Task: estimate the ML-r²SCAN shifted to the HSE06 gap+SOC result for KSrTiTaO$_6$ (space group F-43m).
Answer: refractive index at 589 nm 2.3

Q: What does ML-DFT (r2SCAN) give for Hf15CrC8 (space group P3m1)?
A: The states at Fermi level is 0.44 per eV per atom.

Q: What does ML-DFT (r2SCAN) give for LiTmSiO$_4$ (space group R3)?
A: The vibrational free energy (1000 K) is -168 meV/atom.

Task: estimate the ML-DFT (r2SCAN) result for Sc$_5$Pd$_4$In (space group P4/mmm).
Answer: resistivity times mean free path along worst axis 15 ×10⁻¹⁶ Ω m²